Neural-network predictions for possibly hypothetical materials.

## hexagonal Ti3SiC2(0001) on top of monoclinic BiVO4(110), lattice match 4
ML-r2SCAN+rVV10 results
remark: this method failed a lab check
work of separation: 4.00 J/m²

## amorphous Si0.79Y0.17Mg0.04O1.387N0.325
ML-r2SCAN with HSE06's shift results
remark: a learned potential made the glass; this method failed a lab check
estimated Tauc gap: 5.46 eV

## amorphous In33Te67
ML-r2SCAN+rVV10 results
remark: a learned potential made the glass
Young's modulus: 24.7 GPa

## interface of Al0.875Ga0.125As0.625Sb0.375 with InxGa1−xAs (x = 0.6875), coherently strained to (001)-oriented InAs
ML-HSE06 + spin-orbit coupling results
remark: this method failed a lab check
electron barrier from the first layer into the second: -0.98 eV

## Cu3WO6 (R-3)
ML-HSE06 results
remark: without LO-TO splitting
highest zone-center phonon: 873 cm⁻¹

## interface of NaTaO3 with SrHfO3, coherently strained to (001)-oriented BaZr0.5Sn0.5O3
an ML model of a dielectric-dependent hybrid + spin-orbit coupling results
remark: this method failed a lab check
hole barrier from the first layer into the second: 0.53 eV

## Nb2O5 (P41)
ML-r2SCAN+U results
bulk modulus: 94 GPa

## Ho2VC4 (#72), (010) surface plane
ML-RPBE results
adsorption energy of C by RPBE: 2.72 eV

## amorphous 41SrO·36MgO·23SiO2
ML-HSE06 results
remark: a learned potential made the glass
estimated gap with tail states: 4.77 eV

## Fr4Mo2Pd8Pt11Au2 (Amm2), (110) surface
ML-r2SCAN results
work function: 3.34 eV

## TiMoSi4 (#215)
ML-r2SCAN results
estimated band gap: 0.00 eV

## KTa0.75Nb0.25O3/BaHf0.75Ti0.25O3 on SrTiO3(001)
an ML model of a dielectric-dependent hybrid + spin-orbit coupling results
remark: this method failed a lab check
electron barrier from the first layer into the second: 0.99 eV

## CaBi2O4 (P-1)
ML-r2SCAN results
electron effective mass: 0.77 electron masses

## NaBr·H2O (#51)
ML-HSE06 results
estimated band gap: 5.58 eV

## Ba4VC4 (#2)
ML-r2SCAN results
shear modulus: 12.3 GPa

## monolayer MoSSe (Se side down) on ZrSiS
ML-r2SCAN+rVV10 with HSE06 band edges results
remark: this method failed a lab check
electron barrier: 1.25 eV

## In(BrO3)3 (#148)
ML-r2SCAN+rVV10 results
electron effective mass: 1.23 electron masses

## interface of SrxPb1−xZrO3 (x = 0.5) with LaAlxY1−xO3 (x = 0.75), coherently strained to (001)-oriented BiInO3
an ML model of a dielectric-dependent hybrid + spin-orbit coupling results
remark: this method failed a lab check
electron barrier from the first layer into the second: 0.99 eV

## V2S (#129)
ML-r2SCAN+rVV10 results
bulk modulus: 81 GPa

## Al7Zn2Cd14GaAg8S32 (#2), (001) surface plane
ML-r2SCAN results
surface energy: 0.46 J/m²

## Mg4InSc3 (P4/mmm)
ML-r2SCAN results
estimated band gap: 0.00 eV

## Ag5VS4F2 (Amm2)
ML-r2SCAN results
hole mass: 0.84 m_e

## MgFeO2 (#59)
ML-r2SCAN+U results
remark: without LO-TO splitting
highest zone-center phonon: 567 cm⁻¹

## GaAlTe3 (#9), V_Ga
ML-HSE06 results
remark: further charges may be stable
transition level above valence band (0/-1): 0.32 eV